Estimated by a model fitted to DFT

At the ML-HSE06 level, the V_Ga-In_Ga complex in α-GaN (remark: shallow levels aren't counted) shows a trap level E_t − E_v (+1/0) of 0.69 eV.
At the ML-predicted HSE06 level, O on C's site next to S on C's site in 3C-SiC in F-43m (remark: shallow levels aren't counted) shows a trap level E_t − E_v (+2/+1) of 2.18 eV.
According to surrogate HSE06, Cd on Hf's site next to interstitial vanadium (V, which isn't a vacancy) in HfO2 in Pca21 (remark: shallow levels aren't counted) has an acceptor ionization energy (0/-1) of 3.76 eV.
At the ML-estimated HSE06 level, the Te_O-Ge_Al complex in alpha-Al₂O₃ (remark: shallow levels aren't counted) shows a trap level E_t − E_v (+2/+1) of 1.45 eV.
At the estimated HSE06 level, the V_Si-Se_O complex in alpha-quartz SiO₂ (remark: shallow levels aren't counted) shows a trap level E_t − E_v (-1/-2) of 5.36 eV.
At the surrogate HSE06 level, the Liᵢ-B_N complex in h-BN (remark: shallow levels aren't counted) shows a trap level E_t − E_v (+1/0) of 1.84 eV.
According to ML-estimated HSE06, the S_O-Mo_Y complex in cubic Y₂O₃ (remark: shallow levels aren't counted) has a trap level E_t − E_v (+3/+2) of 1.88 eV.